Estimates from a network trained on simulations for real and hypothetical materials:

When HfZrO4(001) (P21) [ferroelectric hafnia (100)] with a GaN(10-10) (P63mc) overlayer is calculated with ML-r2SCAN+rVV10 (remark: this method failed a lab check), the work of separation per unit area is 1.72 J m-2. When RbTmO2(10-11) (R-3m) with a CrSb(0001) (P63/mmc) overlayer is calculated with ML-r2SCAN+rVV10 (remark: this method failed a lab check), the work of separation per unit area is 0.98 J m-2. When Si(111) (Fd-3m) with a HgI2(001) (P42/nmc) overlayer is calculated with ML-r2SCAN+rVV10 (remark: this method failed a lab check), the work of separation per unit area is 1.14 J m-2. When P-3m1 PtSe2(0001) on P3121 BaZnO2(0001) is calculated with ML-r2SCAN+rVV10 (remark: this method failed a lab check), the work of separation per unit area is 0.57 J m-2. We ran ML-r2SCAN+rVV10 on F-43m CdS(111)A on I41/a SrWO4(112) (remark: this method failed a lab check) and found that its work of separation per unit area is 0.70 J m-2. We ran ML-r2SCAN+rVV10 on MnGa(001) (P4/mmm) with a Ga2AsP(001) (P-4m2) [zincblende (100)] overlayer (remark: this method failed a lab check) and found that its work of separation per unit area is 2.64 J m-2. When GeO2(10-11) (P3121) with a CaTiO3(100) (Pnma) overlayer is calculated with ML-r2SCAN+rVV10 (remark: this method failed a lab check), the work of separation per unit area is 1.59 J m-2. When SiC(110) (F-43m) with a GeS2(001) (P21/c) overlayer is calculated with ML-r2SCAN+rVV10 (remark: this method failed a lab check), the work of separation per unit area is 0.89 J m-2. We ran ML-r2SCAN+rVV10 on HfO2(010) (Pbca) with a PdTe2(0001) (P-3m1) overlayer (remark: this method failed a lab check) and found that its work of separation per unit area is 0.51 J m-2. We ran ML-r2SCAN+rVV10 on Pca21 HfO2(110) on Pbca HfO2(010) (remark: this method failed a lab check) and found that its work of separation per unit area is 2.99 J m-2. When R-3m Ge4As2Te7(0001) on F-43m BeS(110) is calculated with ML-r2SCAN+rVV10 (remark: this method failed a lab check), the work of separation per unit area is 0.22 J m-2. When Ni3P(110) (I-4) with an In(110) (I4/mmm) overlayer, lattice match 2 is calculated with ML-r2SCAN+rVV10 (remark: this method failed a lab check), the work of separation per unit area is 1.89 J m-2.